Estimates, from a fitted model

# ML-estimated hardness [gigapascals]; ML-estimated incompressibility [GPa]; ML-estimated thermal conductivity [W m⁻¹ K⁻¹]; ML-estimated Debye temperature [K]
YNbRu3S3O19: 6.3, 61, 2.6, 386
LaRhGe: 4.24, 96, 4.9, 231
LuMn7CrCoGe7: 7.1, 130, 2.3, 423
Ga3TaO7: 9.9, 169, 3.4, 480
Zr0.5Y0.5O1.926: 12.2, 169, 2.4, 584
BaLuAuS3: 2.36, 57, 1.1, 215
SrNd2O4: 6.0, 108, 1.9, 380
SrSmNaS3: 2.22, 48.1, 2.1, 289
Sb4Te3Pb: 0.64, 40.3, 0.72, 167
Si7P6O5: 9.9, 47.4, 14, 461
HfNbTaTiTmC5: 23.6, 231, 17, 540
cubic FeIrBV (Fm-3m, No. 225): 11.0, 290, 14, 432
SrHoFeS3: 2.85, 60, 1.4, 273
TaIrC2: 14.0, 316, 21, 396
Ti0.2Ta0.8B2: 28.7, 303, 64, 706
Mg2.98Sb2Se0.02: 0.61, 38.9, 1.6, 228
Ti2CrB2: 20.8, 219, 45, 814
Hf2CdS5: 3.21, 75, 2.3, 248
SrCdGe: 2.39, 48.6, 1.7, 246
Na0.3Rb0.7: 0.149, 3.18, 37, 72.6
CoPt5: 1.65, 261, 43, 264
Pr2V14Os: 5.2, 131, 6.9, 320
Co3Ga4P6H12O30: 4.45, 69, 2.2, 486
CaB4: 23.2, 153, 22, 880
TmCd6P5: 2.95, 67, 2.3, 262
Os2Bi0.5As0.5: 7.3, 226, 7.9, 256
Cs0.3Rb0.7: 0.170, 2.30, 27, 49.3
hexagonal Zr0.2Ti0.8B2 (P6/mmm, No. 191): 25.3, 244, 100, 1120
Si6O7F10: 5.2, 20.2, 4.0, 365
orthorhombic AlB (Pnma, No. 62): 9.4, 140, 150, 757
ZrMnTiAsRh: 7.6, 143, 6.2, 322
SbSe: 1.07, 39.8, 1.0, 191